Ba0.5Pb0.5ZrO3/PbHfO3 on Ba0.5Pb0.5Hf0.75Sn0.25O3(001); an ML model of a dielectric-dependent hybrid with spin–orbit coupling (remark: this method failed a lab check); valence band discontinuity ΔEv (positive if higher in Ba0.5Pb0.5ZrO3): -0.2 eV
LaPO4 (space group Cmmm); ML-r²SCAN; ion-clamped dielectric constant (r²SCAN): 3.6
melt-quenched amorphous Ta17La13.8Si2O67.2; ML-r²SCAN (remark: a learned potential made the glass); static relative permittivity εr: 20
K2AgAs (space group Cmcm); ML-r²SCAN; bulk elastic modulus: 22 GPa
Pt3In/Ge(001) Schottky junction; ML-r²SCAN with HSE06 band edges (remark: this method failed a lab check); n-type Schottky barrier: 0.7 eV
Al2PO2F8 (space group P-1); ML-r²SCAN; effective mass of electrons: 27 m_0
Li2CdHfTe4 (space group I-42m); ML-r²SCAN+rVV10; κL (avg., isotopically pure, 300 K, r2SCAN-BTE): 1.9 W/(m K)
Ag2HgSnS4 (space group I-42m), pair of Ag_Hg and Hg_Ag antisite defects, charge: 0; ML-r²SCAN+rVV10; ΔE for site exchange of a nearby atom pair: 0.1 eV
In0.875Al0.125As0.5625P0.4375/InxGa1−xP (x = 0.625) grown on GaAs(001); ML-HSE06 with spin–orbit coupling (remark: this method failed a lab check); conduction band discontinuity ΔEc (positive if higher in In0.625Ga0.375P): 0.3 eV
Co(0001) coating on TaC(110); ML-r²SCAN+rVV10 (remark: this method failed a lab check); interfacial work of separation: 4.5 J m⁻²
Y3MoN6 (space group R-3); ML-r²SCAN+U, with HSE06's ε∞; static dielectric constant: 25
melt-quenched amorphous GeTeS (atomic ratio Ge:Te:S = 7:52:41); ML-r²SCAN with HSE06's shift (remark: a learned potential made the glass; this method failed a lab check); estimated Tauc optical gap: 0.7 eV
ScTi6In2CuW3 (space group I4/mmm); ML-r²SCAN+rVV10; formation energy: -0.1 eV/atom
AlAs0.4375P0.5625/In0.75Al0.25P on GaAs(110); ML-HSE06 with spin–orbit coupling (remark: this method failed a lab check); conduction band discontinuity ΔEc (positive if higher in In0.75Al0.25P): 0.2 eV
LaMgCoGe2 (space group I-4m2), (116)-oriented surface; ML-r²SCAN; work function Φ: 3.6 eV
Ga2IrO6 (space group P42/mnm); ML-r²SCAN+rVV10; shear modulus of elasticity: 97 GPa
amorphous Sn31Ga69; ML-r²SCAN+rVV10 (remark: a learned potential made the glass); mass density: 6.0 g/cm³
ZrSiSe–single-layer MoSe2 interface; ML-r²SCAN+rVV10; unrelaxed W_sep: 0.3 J m⁻²
film of antiperovskite Ti3AlN(100) on hexagonal CdS(10-10); ML-r²SCAN+rVV10 with HSE06 band edges (remark: this method failed a lab check); n-type Schottky barrier: 0.1 eV
MgTi(AsO4)2 (space group P21/m); ML-r²SCAN+U; hole eff. mass: 4 m_0
Y10Sn4C3 (space group I4/mmm), (213)-oriented surface; ML-RPBE; ΔE_CO* (RPBE): -2.1 eV
Sc3Ti3AgB2Rh (space group Pm-3m), (100)-oriented surface; ML-r²SCAN; work function Φ: 3.5 eV
In0.25Ga0.75As0.1875Sb0.8125/AlAs1−xSbx (x = 0.375) grown on InP(110); ML-HSE06 with spin–orbit coupling (remark: this method failed a lab check); conduction band discontinuity ΔEc (positive if higher in AlAs0.625Sb0.375): 0.3 eV
La6MgZn3Mo2O2 (space group P4mm); ML-r²SCAN+rVV10; bulk elastic modulus: 68 GPa